Rough figures, taken from calculations and perturbed at random

formula & symmetry & system & method & remark & result \\
\hline
4H-silicon carbide & - & Cl_C-Sc_Si associate & approximate HSE06 & - & binding energy (positive if they attract) (between neutral defects) 3.04 eV \\
monoclinic HfO2 & P21/c & Ba on Hf's site next to Sn on Hf's site & approximate HSE06 & the host may rearrange around Ba_Hf–Sn_Hf(+1); a lower state of Ba_Hf–Sn_Hf(+1) may be missing; the host may rearrange around Ba_Hf–Sn_Hf(0) & transition level above valence band (+1/0) 1 eV \\
ordered ferroelectric HZO & - & Br_i migration, q=+1 & approximate r2SCAN & - & migration barrier (along [0 0 1]) 0.76 eV \\
hafnon (hafnium silicate) & - & La_Hf-Si_Hf associate & approximate HSE06 & - & binding energy (positive if they attract) (Fermi level at mid-gap) 0.64 eV \\
TiO2 & I41/amd & Pd migration by the interstitial mechanism, anatase, charge +2 & approximate r2SCAN & - & migration barrier (in all three dimensions) 1.69 eV \\
baddeleyite (zirconia) & - & Sr_Zr-H_i associate & approximate HSE06 & - & transition level above valence band (-1/-3) 4.13 eV \\
cubic diamond (carbon) & - & Ge_C-O_C associate & approximate HSE06 & - & binding energy (positive if they attract) (Ge_C(0) + O_C(0) → Ge_C–O_C(0)) 2.22 eV \\
wurtzite aluminum nitride & P6_3mc & Ge_Al-Zr_Al associate & approximate HSE06 & the host may rearrange around Ge_Al–Zr_Al(-2) & binding energy (positive if they attract) (Ge_Al(-1) + Zr_Al(-1) → Ge_Al–Zr_Al(-2)) 0.78 eV \\
β-gallium oxide & C2/m & S_O-Ti_Ga associate & approximate HSE06 & - & binding energy (positive if they attract) (S_O(+2) + Ti_Ga(+1) → S_O–Ti_Ga(+3)) -0.88 eV \\
α-alumina & R-3c & Mg_Al-Ti_Al associate & approximate HSE06 & - & binding energy (positive if they attract) (Mg_Al(0) + Ti_Al(+1) → Mg_Al–Ti_Al(+1)) -0.03 eV \\
wurtzite GaN & P63mc & Be on Ga's site next to Be on Ga's site & approximate HSE06 & - & transition level above valence band (-1/-2) 0.88 eV \\
diamond cubic silicon & - & S_Si-Se_Si associate & approximate HSE06 & - & binding energy (positive if they attract) (between neutral defects) 2.18 eV \\
zinc-blende CdTe & F-43m & As on Te's site next to a vacancy of Te & approximate HSE06 & - & binding energy (positive if they attract) (As_Te(-1) + v_Te(+2) → As_Te–v_Te(+1)) 0.58 eV \\